Values estimated by a neural network for possibly hypothetical materials (not simulated directly):

ML-HSE06 + spin-orbit coupling run on Si0.8125Ge0.1875/Si0.0625Ge0.9375 on Ge(110) (remark: this method failed a lab check) finished: CBO (Si₀.₀₆₂₅Ge₀.₉₃₇₅ − Si₀.₈₁₂₅Ge₀.₁₈₇₅) = 0.34 eV
ML-r2SCAN run on Zr₂Ag/ZnS(001) Schottky contact finished: γ_int = -0.97 J/m2
ML-r2SCAN+rVV10 run on orthorhombic OsAs₂(001) with a tetragonal Sn(100) overlayer, lattice match 2 (remark: this method failed a lab check) finished: ideal work of separation = 1.95 J/m2
ML-r2SCAN+rVV10 run on MgScAlSe₄ [Imma] finished: bulk modulus K = 69 GPa
ML-r2SCAN+rVV10 on a learned potential's paths run on Sr₃SnO [Pm3̄m], Oᵢ diffusion, path: the easiest finished: migration barrier = 0.52 eV
ML-r2SCAN run on Cu₁₃O₁₀F₆ [C2/c] finished: formation enthalpy = -1.07 eV per atom
ML-PBEsol + spin-orbit coupling run on Mg5AlZnAg2Pt7 [R-3m] finished: electron-phonon resistivity at 300 K = 7.1 uOhm cm
ML-r2SCAN run on La6Cu6NiSn2 [Cmcm] finished: formation enthalpy = -0.37 eV per atom
ML-r2SCAN+rVV10 run on cubic GaSb(100) with a rhombohedral LiCoO₂(0001) overlayer (remark: this method failed a lab check) finished: ideal work of separation = 0.83 J/m2
ML-r2SCAN+U run on Ca₃Mn₂WO₉ [Cm] finished: formation enthalpy = -2.69 eV per atom
ML-r2SCAN run on Cd24Zn7MnO32 [Cm] finished: formation enthalpy = -1.29 eV per atom
ML-r2SCAN run on La₃Zn₄Mo₂ [C2/m] finished: bulk modulus K = 67 GPa
ML-r2SCAN+rVV10 run on C2221 Y3TaO7(010) on R-3m NaErS2(10-11), fit 3 (remark: this method failed a lab check) finished: ideal work of separation = 1.16 J/m2
ML-G0W0 with spin-orbit coupling run on OsSiAsP [Pnma] finished: estimated band gap = 1.13 eV
ML-HSE06 run on Sc4Cu6SiAuSe3 [Pmm2] finished: estimated band gap = 0.00 eV
ML-r2SCAN with HSE06 band edges run on Cu₂CdGeSe₃S [Cm], Ho at the Cd position, at the defect's most favorable μ limit (remark: further charges may be stable) finished: defect formation energy at mid-gap = 1.30 eV